Surrogate-model predictions

hexagonal ZrB2(10-11)/trigonal Ti6O(0001)
functional: surrogate r2SCAN+rVV10
ideal work of separation: 4.49 J m⁻²